Surrogate-model predictions for known or invented materials (not simulated directly):

compound	symmetry	theory	ρ$_{calc}$ [g cm⁻³]
InPF$_{6}$	C2/m	ML-r2SCAN	3.6
barium strontium neptunium oxide Ba$_{2}$SrNpO$_{6}$	P2$_{1}$/c	ML-r2SCAN	6.7
zirconium platinum phosphide Zr$_{2}$PtP	R3m	ML-r2SCAN	9.1
Ca$_{12}$Zn$_{6}$Sb$_{2}$Te$_{9}$As$_{4}$	P$\bar{1}$	ML-r2SCAN+rVV10	4.7
SrAg5In7	Imm2	ML-r2SCAN	8.2
SrAlInSnGe	C222	ML-r2SCAN	5.2
SrCuPu2N4	Cmcm	ML-r2SCAN	10
Sc$_{7}$Sb$_{4}$SeS$_{2}$	P2$_{1}$	ML-r2SCAN+rVV10	5.0